Estimates, from a fitted model

# ML-estimated Young's modulus E [GPa]; ML-estimated Debye θ [kelvin]; ML-estimated bulk modulus [GPa]; ML-estimated thermal conductivity κ [W/(cm K)]; ML-estimated melting temperature [kelvin]
Nb0.35Co2.65 | 232 452 190 0.349 1597
KNb4.3Ta0.7O13 | 132 398 130 0.0191 1663
C1 Pd1 | 158 352 170 0.264 1426
Ti0.43Nb0.57C | 512 834 280 0.388 3329
Al2 La2 S7 Sr1 | 74 309 59 0.0091 1513
Al1 Cd1 Li1 Se3 | 45.9 234 45 0.0183 1208
Co1 Nb1 | 230 382 220 0.158 1719
TaB19C3 | 385 971 230 0.363 2554
Gd3V0.63Ni1.37 | 53 185 51 0.0219 1033
Ta0.92Zr0.08C0.94 | 508 600 340 0.389 3899
Y5Ru5Al12Fe4Si6 | 201 451 130 0.0357 1609
Cr1 O1 | 161 513 150 0.152 2310
Bi2 S2 Se1 | 55 191 43 0.0102 988
Ge1 In4 Sm3 | 83 224 65 0.099 1461
Cu0.93Nb0.07O (Fm-3m) | 102 371 140 0.0339 1373
Nd2 P2 Te7 | 38.5 166 30 0.0099 1145
Ge1 N1 (Pm-3m, cubic) | 270 514 160 0.59 1262
Al0.8Co6.1936Rh0.1264W0.88 (Pm-3m, cubic) | 265 456 210 0.222 1556
B1 Mo1 Sb1 | 262 453 160 0.276 1843
Ir1 N2 | 514 593 350 1.04 1667
CuC | 132 404 100 0.202 1187
Fe3.18Ge0.82C0.86 | 215 439 180 0.100 1372
Ge3 W5 | 284 370 260 0.088 2096
Eu1 Ge1 Na1 | 49.5 216 33 0.0156 1184